{"formula": "tetragonal CuPd9Pt2", "sg": "P4/mmm, #123", "xc": "ML-r²SCAN", "spin polarisation at Fermi level [%]": -38}